These calculated values have been blurred a little, so none is exact

We ran approximate HSE06 on C replacing a Ga atom next to a Mn atom occupying a Ga site in wurtzite GaN and found that its binding energy (positive if they attract) (between neutral defects) is 2.12 eV.